Machine-learning estimates, not calculations

surrogate HSE06 run on sinoite (disilicon dinitride oxide), pair made of Cl at the O position and Li at the Si position finished: binding energy of the complex ((Cl_O-Li_Si)²⁺ formed from Cl_O⁺ + Li_Si⁺, positive means attraction) = 1.48 eV
surrogate HSE06 run on α-aluminium oxide in R-3c, #167, pair made of Cd at the Al position and Si at the Al position finished: binding energy of the complex (neutral pair from neutral constituents, positive means attraction) = 7.27 eV
ML-estimated HSE06 run on ZrSiO4 in I41/amd, Ca on Zr's site next to interstitial Ni finished: binding energy of the complex ((Ca_Zr-Ni_i)²⁺ formed from Ca_Zr⁰ + Ni_i²⁺, positive means attraction) = 1.86 eV
ML-HSE06 run on alpha-quartz germanium oxide, pair made of Sn at the Ge position and W at the Ge position finished: binding energy of the complex (neutral pair from neutral constituents, positive means attraction) = 0.15 eV
ML-HSE06 run on quartz (silicon dioxide) in P3221, #154, pair made of N in an interstitial position and Na in an interstitial position finished: binding energy of the complex (Fermi level at the conduction band minimum, positive means attraction) = 0.19 eV
surrogate HSE06 run on cubic boron monoarsenide in F-43m, #216, pair made of F at the As position and Na in an interstitial position finished: binding energy of the complex ((F_As-Na_i)⁺ formed from F_As⁰ + Na_i⁺, positive means attraction) = 0.85 eV
ML-estimated HSE06 run on germanium-I, pair made of a substitutional Bi atom and O in an interstitial position finished: binding energy of the complex (neutral pair from neutral constituents, positive means attraction) = 0.01 eV
ML-predicted HSE06 run on zinc-blende indium(III) phosphide, pair made of Ga at the P position and S at the P position finished: binding energy of the complex ((Ga_P-S_P)²⁺ formed from Ga_P⁺ + S_P⁺, positive means attraction) = -0.09 eV
ML-predicted HSE06 run on rutile SnO2 in P42/mnm, interstitial Li next to interstitial N finished: binding energy of the complex ((Li_i-N_i)³⁺ formed from Li_i⁺ + N_i²⁺, positive means attraction) = -0.5 eV
ML-estimated HSE06 run on 4H-carborundum, pair made of H at the C position and Fe in an interstitial position finished: binding energy of the complex (Fermi level at the valence band maximum, positive means attraction) = 1.6 eV
ML-estimated HSE06 run on zinc-blende cadmium(II) telluride in F-43m, #216, pair made of I at the Te position and Mn in an interstitial position finished: binding energy of the complex (Fermi level at the valence band maximum, positive means attraction) = -0.58 eV
estimated HSE06 run on wurtzite ZnO in P63mc, Ga on Zn's site next to O on Zn's site finished: binding energy of the complex (Fermi level in the middle of the gap, positive means attraction) = 0.35 eV
ML-HSE06 run on diamond cubic elemental silicon in Fd-3m, #227, pair made of a substitutional B atom and N in an interstitial position finished: binding energy of the complex (Fermi level at the valence band maximum, positive means attraction) = 1.24 eV
ML-predicted HSE06 run on zinc-blende ZnTe, pair made of Te on the Zn site and Li in an interstitial position finished: binding energy of the complex ((Te_Zn-Li_i)⁰ formed from Te_Zn⁻ + Li_i⁺, positive means attraction) = 0.62 eV
surrogate HSE06 run on beta-gallia, pair made of Sb at the Ga position and the Ga self-interstitial finished: binding energy of the complex (Fermi level in the middle of the gap, positive means attraction) = -1.9 eV
surrogate HSE06 run on cubic boron nitride in F-43m, #216, pair made of Ag at the B position and Cl in an interstitial position finished: binding energy of the complex ((Ag_B-Cl_i)³⁻ formed from Ag_B²⁻ + Cl_i⁻, positive means attraction) = 0.06 eV
estimated HSE06 run on zinc-blende SiGe in F-43m, interstitial Cr next to interstitial O, an ordered alloy finished: binding energy of the complex (neutral pair from neutral constituents, positive means attraction) = 0.54 eV
ML-predicted HSE06 run on monoclinic ordered Hf0.5Zr0.5O2 in Pc, #7, pair made of Li at the Hf position and Sr at the Zr position, chemically ordered alloy finished: binding energy of the complex ((Li_Hf-Sr_Zr)³⁻ formed from Li_Hf⁻ + Sr_Zr²⁻, positive means attraction) = 0.79 eV
estimated HSE06 run on baddeleyite-type hafnium dioxide, pair made of Lu at the Hf position and Be in an interstitial position finished: binding energy of the complex (Fermi level at the conduction band minimum, positive means attraction) = -0.19 eV
ML-HSE06 run on rhombohedral lanthanum aluminum oxide in R-3c, #167, pair made of Ga at the Al position and N in an interstitial position finished: binding energy of the complex (neutral pair from neutral constituents, positive means attraction) = 0.04 eV
ML-HSE06 run on monoclinic zirconium oxide, pair made of Fe in an interstitial position and the O self-interstitial finished: binding energy of the complex ((Fe_i-O_i)²⁺ formed from Fe_i²⁺ + O_i⁰, positive means attraction) = 0.36 eV
ML-HSE06 run on 2H-molybdenum(IV) sulfide in P63/mmc, #194, pair made of Nb at the Mo position and a S-site vacancy finished: binding energy of the complex (neutral pair from neutral constituents, positive means attraction) = 0.06 eV
surrogate HSE06 run on bixbyite In2O3 in Ia-3, N on O's site next to interstitial C finished: binding energy of the complex (neutral pair from neutral constituents, positive means attraction) = 2.64 eV
surrogate HSE06 run on cuprite dicopper oxide, pair made of N at the O position and Cr in an interstitial position finished: binding energy of the complex ((N_O-Cr_i)⁰ formed from N_O⁻ + Cr_i⁺, positive means attraction) = 0.99 eV